ML estimates for known or invented materials (not first-principles results)

## hexagonal Cu15Ca5B4 (P63/mmc)
ML-r2SCAN results
shear modulus: 42.8 GPa

## trigonal PdRb2K4C4O6 (P3)
ML-r2SCAN+U+rVV10 results
shear modulus: 9.5 GPa

## NbPt2InGe (P4/nmm)
ML-r2SCAN results
shear modulus: 39.9 GPa

## Ni2ZrO4 (P21/c)
ML-PBEsol results
shear modulus: 75 GPa